Machine-learning estimates, not calculations

Q: What does ML-predicted HSE06 give for a complex of B at a N site and a Li atom at an interstitial site in h-BN in P63/mmc (remark: shallow levels aren't counted)?
A: The 0/-1 level, VBM-referenced is 3.08 eV.

Q: What does ML-HSE06 give for a vacant O site directly beside substitutional S on the O site in bixbyite In2O3 in Ia-3 (remark: shallow levels aren't counted)?
A: The +4/+2 level relative to the VBM is 0.95 eV.

Task: estimate the surrogate HSE06 result for one Cu atom in place of a host La atom next to O at an interstitial site in A-type La2O3 (remark: shallow levels aren't counted).
Answer: transition level above valence band (-2/-4) 2.44 eV

Q: What does ML-predicted HSE06 give for Cd at a site normally held by Si and the C-on-N substitution side by side in beta-Si3N4 in P63/m (remark: shallow levels aren't counted)?
A: The E(-2/-3) − E_VBM is 3.9 eV.

Task: estimate the ML-estimated HSE06 result for a nearest-neighbor pair of a Cu_i interstitial and Se on the As site in zinc-blende GaAs in F-43m (remark: shallow levels aren't counted).
Answer: +2/0 ionization level above the VBM 0.91 eV

Task: estimate the ML-predicted HSE06 result for P at a site normally held by O with one P atom in place of a host Hf atom as its nearest neighbour in Hf0.5Zr0.5O2 in hafnia's polar orthorhombic form, with Hf and Zr in alternate (001) planes (remark: shallow levels aren't counted).
Answer: transition level above valence band (-2/-4) 5.24 eV

Task: estimate the ML-estimated HSE06 result for the nearest-neighbour pair of the Cu_i defect and F occupying one O site in bixbyite Y2O3 (remark: shallow levels aren't counted).
Answer: location of ε(+2/0) above the valence band edge 4.32 eV

Q: What does surrogate HSE06 give for an interstitial F atom adjacent to the Sr_Si substitutional defect in alpha-quartz SiO2 in P3221 (remark: shallow levels aren't counted)?
A: The -2/-3 charge-state transition energy above the VBM is 4.39 eV.

Task: estimate the ML-HSE06 result for a Mg_Be substitution next to a chlorine atom at an interstitial site in wurtzite BeO (remark: shallow levels aren't counted).
Answer: +1/0 charge-state transition energy above the VBM 4.91 eV

Q: What does ML-HSE06 give for silicon at a carbon site next to a V_C vacancy in 4H-SiC (remark: shallow levels aren't counted)?
A: The transition level above valence band (+2/+1) is 1.49 eV.

Q: What does ML-HSE06 give for an Ag_Sn substitution paired with an extra, interstitial F atom in α-SnO (remark: shallow levels aren't counted)?
A: The thermodynamic 0/-1 level above the valence band is 0.32 eV.

Q: What does estimated HSE06 give for an extra Cu atom between lattice sites and one Mn atom in an interstitial position side by side in monoclinic HfO2 in P21/c (remark: shallow levels aren't counted)?
A: The energy of the +6/+5 transition above the valence band top is 1.17 eV.